Approximate values from a learned model for materials that may not exist (not simulated directly)

ML-r2SCAN+rVV10 with HSE06 band edges run on TaN(100)/1L-SnO (remark: this method failed a lab check) finished: electron barrier = 1.5 eV
ML-r2SCAN+rVV10 with HSE06 band edges run on monolayer Bi2Te3 on Sn(101) (remark: this method failed a lab check) finished: electron barrier = -0.7 eV
ML-r2SCAN+rVV10 with HSE06 band edges run on V(110)/1L-α-In2Se3 (octahedral In down) (remark: this method failed a lab check) finished: electron barrier = 0.4 eV
ML-r2SCAN+rVV10 with HSE06 band edges run on Hf(0001)/1L-MoSi2N4 (remark: this method failed a lab check) finished: electron barrier = 0.1 eV
ML-r2SCAN+rVV10 with HSE06 band edges run on Pt3Sn(111)/1L-Bi2Te3 (remark: this method failed a lab check) finished: electron barrier = -0.5 eV
ML-r2SCAN+rVV10 with HSE06 band edges run on ZrSiS/1L-PbI2 (remark: this method failed a lab check) finished: electron barrier = 0.6 eV
ML-r2SCAN+rVV10 with HSE06 band edges run on Ta(110)/1L-GaSe (remark: this method failed a lab check) finished: electron barrier = 1.6 eV
ML-r2SCAN+rVV10 with HSE06 band edges run on Rh(111)/1L-WSe2 (remark: this method failed a lab check) finished: electron barrier = 1.0 eV
ML-r2SCAN+rVV10 with HSE06 band edges run on monolayer WSe2 on Au(110) (remark: this method failed a lab check) finished: electron barrier = 0.7 eV
ML-r2SCAN+rVV10 with HSE06 band edges run on CoSi2(110)/1L-BiOCl (remark: this method failed a lab check) finished: electron barrier = 0.0 eV
ML-r2SCAN+rVV10 with HSE06 band edges run on monolayer ZrNCl on WSi2(110) (remark: this method failed a lab check) finished: electron barrier = 0.1 eV
ML-r2SCAN+rVV10 with HSE06 band edges run on monolayer MoSi2N4 on Al(111) (remark: this method failed a lab check) finished: electron barrier = 0.2 eV
ML-r2SCAN+rVV10 with HSE06 band edges run on Y(10-10)/1L-WS2 (remark: this method failed a lab check) finished: electron barrier = 0.6 eV
ML-r2SCAN+rVV10 with HSE06 band edges run on Ta(110)/1L-SnS (remark: this method failed a lab check) finished: electron barrier = 1.0 eV
ML-r2SCAN+rVV10 with HSE06 band edges run on RuAl(110)/1L-BiOI (remark: this method failed a lab check) finished: electron barrier = -0.5 eV
ML-r2SCAN+rVV10 with HSE06 band edges run on Sb(01-12)/1L-InSe (remark: this method failed a lab check) finished: electron barrier = 0.3 eV
ML-r2SCAN+rVV10 with HSE06 band edges run on Sb(01-12)/1L-PtSe2 (remark: this method failed a lab check) finished: electron barrier = 0.6 eV
ML-r2SCAN+rVV10 with HSE06 band edges run on Fe(110)/1L-SnS (remark: this method failed a lab check) finished: electron barrier = 0.9 eV
ML-r2SCAN+rVV10 with HSE06 band edges run on Sb(01-12)/1L-SnS2 (remark: this method failed a lab check) finished: electron barrier = 0.2 eV
ML-r2SCAN+rVV10 with HSE06 band edges run on Ni(100)/1L-Sb2Te3 (remark: this method failed a lab check) finished: electron barrier = -0.2 eV
ML-r2SCAN+rVV10 with HSE06 band edges run on ZrSiTe/1L-BiOCl (remark: this method failed a lab check) finished: electron barrier = 0.2 eV
ML-r2SCAN+rVV10 with HSE06 band edges run on TaN(100)/1L-PtS2 (remark: this method failed a lab check) finished: electron barrier = 1.1 eV
ML-r2SCAN+rVV10 with HSE06 band edges run on Zr(0001)/1L-MoSSe (S side down) (remark: this method failed a lab check) finished: electron barrier = 0.7 eV
ML-r2SCAN+rVV10 with HSE06 band edges run on Al(100)/1L-SnS (remark: this method failed a lab check) finished: electron barrier = 0.9 eV